Crystal	Space group	Theory	Modulus of rigidity (G) [GPa]
CaPaO2N	I4/mcm	ML-r²SCAN	65
rhombohedral Sc8Ti9RhAs36	R-3m	ML-r²SCAN	59
MnNi15Zn4	P4/mmm	ML-r²SCAN	85
cubic CaNp3N4	Pm-3m	ML-r²SCAN	97
La4Y5Lu10Sb8TeSe2	R-3m	ML-r²SCAN+rVV10	39.7
orthorhombic La2InGe2	Pbam	ML-r²SCAN	33.8
monoclinic Zr6Ga2C	P21/c	ML-r²SCAN	53
monoclinic K2MgSn2S6	C2/m	ML-r²SCAN+rVV10	24.5
tetragonal RuOCl4	I4	ML-r²SCAN	6.3
cubic Co7GaSi16	Fm-3m	ML-r²SCAN	69
rhombohedral NiRh2Al4	R-3m	ML-r²SCAN	80
rhombohedral CuNi6S8	R-3	ML-r²SCAN	34.5
orthorhombic Mg3SiSe3O14	Pnma	ML-r²SCAN+rVV10	44.5
RbMnSb	P4/nmm	ML-r²SCAN+rVV10	15.5
monoclinic MgZrV4Ge3N3	P2/c	ML-r²SCAN	87
orthorhombic Zr2Zn2Ge	Cmmm	ML-r²SCAN	72